Surrogate-model predictions

La on Ga's site next to Si on Ga's site in zinc-blende GaAs was studied in surrogate HSE06, where its neutral-state association energy equals 0.13 eV. Within surrogate HSE06, the Ni_Zn-V_Zn pair, q = -2 in ZnSe (space group F-43m) (zinc-blende) is found to have a long-range migration barrier of 1.37 eV. Within ML-estimated r2SCAN, Nb migration by the vacancy mechanism in Al2O3 (space group C2/m) (θ-phase, on Al's site, paired with a vacancy of Al, charge -1) is found to have a migration barrier of 2.83 eV. Within surrogate HSE06, vacancy-mediated Sn_C (V_C partner) in charge state -2 in SiC (3C) is found to have a migration enthalpy of 5.1 eV. The Te_Si-Fe_i pair in Si-I was studied in surrogate HSE06, where its binding energy of the 0 complex equals 0.43 eV. Within ML-HSE06, Ba substituting for Zn paired with As at a site normally held by O at nearest-neighbour distance in wurtzite ZnO (space group P63mc) (remark: shallow levels aren't counted) is found to have a transition level below conduction band (+2/+1) of 1.98 eV. Within surrogate HSE06, boron replacing a zinc atom paired with an O_S substitution in zinc-blende ZnS (remark: shallow levels aren't counted) is found to have a thermodynamic charge transition level (+1/-1) from the valence band of 3.09 eV. Within estimated HSE06, boron substituting for silicon next to a fluorine atom occupying a nitrogen site in orthorhombic Si2N2O is found to have a binding energy when E_F lies at the valence band's top of 2.32 eV.